Surrogate-model predictions

| Compound | Space group | System | Theory | Result |
|---|---|---|---|---|
| HfO2 | Pca21 | strontium-beryllium pair (Sr_Hf–Be_i) | ML-HSE06 | binding energy (positive if they attract) (Sr_Hf(+1) + Be_i(+2) → Sr_Hf–Be_i(+3)) 0.01 eV |
| monoclinic ZrO2 | - | niobium-sodium pair (Nb_Zr–Na_i) | ML-HSE06 | binding energy (positive if they attract) (Nb_Zr(-1) + Na_i(+1) → Nb_Zr–Na_i(0)) 0.47 eV |